Machine-learning estimates.

At the ML-r2SCAN shifted to the HSE06 gap level, Na3Y2Cu3Te6 [I4_1md] shows a refractive index n (λ = 589 nm) of 3.37.
According to ML-r2SCAN+U shifted to the HSE06 gap, La2FeGeO6 [P-1] has a refractive index n (λ = 589 nm) of 2.15.
According to ML-r2SCAN+rVV10 shifted to the HSE06 gap, InGa2AlO6 [Cm] has a refractive index n (λ = 589 nm) of 1.88.
According to ML-r2SCAN+rVV10 shifted to the HSE06 gap, Sr4N2IBr [R-3m] has a refractive index n (λ = 589 nm) of 2.29.